Surrogate-model predictions

According to ML-HSE06, a nearest-neighbor pair of a Fe atom at an interstitial site and Ag substituting for Si in c-Si has a binding energy (positive if they attract) (Ag_Si(0) + Fe_i(+1) → Ag_Si–Fe_i(+1)) of 0.87 eV.

At the ML-estimated HSE06 level, N occupying one O site in the first coordination shell of substitutional Na on the Hf site in monoclinic HfO2 shows a binding energy (attraction positive) for N_O(+2) + Na_Hf(-1) → N_O–Na_Hf(+1) of 3.23 eV.

At the ML-predicted HSE06 level, the 1NN complex of interstitial Mn with S on the N sublattice in wurtzite GaN (P63mc) shows a binding energy at E_F = the conduction band's bottom of -0.11 eV.

At the estimated HSE06 level, a complex of the Te-on-S substitution and one Zn atom in an interstitial position at nearest-neighbour separation in zinc-blende ZnS (F-43m) shows a pair binding energy (Te_S(0) + Zn_i(0) → Te_S–Zn_i(0)) of 0.33 eV.